Neural-network predictions for possibly hypothetical materials (not calculations):

- V$_{2}$Co in P$\bar{3}$m1, no. 164, (01$\bar{1}$2) slab: ML-r²SCAN+rVV10 work function 4.3 eV
- HgNaSb in P6$_{3}$mc, no. 186, (11$\bar{2}$0) slab: ML-DFT (r2SCAN) work function 3.9 eV
- RuTi$_{4}$ in R$\bar{3}$m, no. 166, (0001) slab: ML-DFT (r2SCAN) work function 3.5 eV
- ZnAg$_{2}$Si in Fm$\bar{3}$m, no. 225, (100) slab: ML-DFT (r2SCAN) work function 4.4 eV